Predictions of a model fitted to DFT for possibly hypothetical materials

ML-r2SCAN+rVV10 with HSE06 band edges run on Ce (001)/ZnF₂ (110) finished: electron barrier = 0.71 eV
ML-r2SCAN meta-GGA run on F12 Ga4 Na1 [#204] finished: plasma frequency = 2.72 eV
ML-HSE06 hybrid DFT run on Ge3 S12 Sc4 [#161] finished: estimated band gap = 2.60 eV
ML-r2SCAN+rVV10 with HSE06 band edges run on Cu (001)/Mg₂SiO₄ (100) finished: electron barrier = 3.30 eV
ML-r2SCAN meta-GGA run on Cl1 S1 V1 [#12], (203̄) face finished: ionization energy = 5.89 eV
ML-HSE06 with spin–orbit coupling run on GaSb₀.₃₁₂₅P₀.₆₈₇₅/GaSb interface, strained to GaAs (001) (remark: this method failed a lab check) finished: hole barrier from the first layer into the second = -0.91 eV
ML-r2SCAN meta-GGA run on La3Nb3Cu4AsO2 [Immm] finished: plasma frequency = 2.85 eV
ML-r2SCAN meta-GGA run on TiMnIn2 [C2] finished: formation energy = -0.13 eV per atom
ML-r2SCAN+rVV10 run on amorphous As24Sb18Te58 (remark: a learned potential made the glass) finished: formation energy = 0.07 eV/atom
ML-r2SCAN meta-GGA run on B2Si2O7 [I41md], at 300 K finished: isotopically pure lattice thermal conductivity = 9.4 W/(m K)
ML-r2SCAN+rVV10 run on Ba₂ZnBi₂ (010)/ZrSi₂ (010) junction (remark: this method failed a lab check) finished: work of separation = 1.34 J/m²
ML-HSE06 hybrid DFT run on TbPtSb [F-43m], Si on Sb's site (remark: further charges may be stable; 4f levels left out) finished: transition level above valence band (0/-1) = 0.00 eV
ML-r2SCAN+rVV10 run on Cl3 F9 Sb9 [#2] finished: electron effective mass = 0.82 electron masses
ML-r2SCAN meta-GGA run on Ru [P63/mmc], dilute Ge solute finished: heat of solution from its element = 0.22 eV
ML-r2SCAN+rVV10 with HSE06 band edges run on La₄Ti₃O₁₂ (0001) on top of KLaTe₂ (0001) finished: valence offset (film less substrate) = -2.05 eV
ML-r2SCAN meta-GGA run on N2 P1 Sc6 [#12], neutral nitrogen vacancy (V_N), N-rich growth conditions finished: formation energy = 4.85 eV
ML-r2SCAN meta-GGA run on P2Rh3Si5 [Ibam], (101) surface finished: work function = 4.88 eV
ML-r2SCAN+rVV10 run on Cd1 Na2 S4 Sn1 [#121] finished: mean lattice thermal conductivity with one isotope of each element at 300 K by the Boltzmann equation in r2SCAN = 1.53 W/(m K)
ML-r2SCAN+rVV10 run on amorphous Hf95La3Al2 oxynitride with 50% N (remark: a learned potential made the glass) finished: formation energy = -2.69 eV/atom
ML-r2SCAN meta-GGA run on Rb3LiF4 [R-3c] finished: static dielectric constant = 6.9
ML-r2SCAN meta-GGA run on InB3O6 [C2], neutral B vacancy, B-rich finished: formation energy = 10.19 eV
an ML model of the study of a defect (r2SCAN, against HSE06's band edges) run on GeNb2O6 [C2/c], Mo on Nb's site (remark: further charges may be stable) finished: defect's formation energy in mid-gap, under the growth that favours it = -0.42 eV
ML-r2SCAN+rVV10 run on B2 C2 La1 [#127], (311) face finished: work function = 2.43 eV
ML-r2SCAN meta-GGA run on C1 Sn4 Y3 [#221], (100) face finished: surface energy = 0.55 J/m²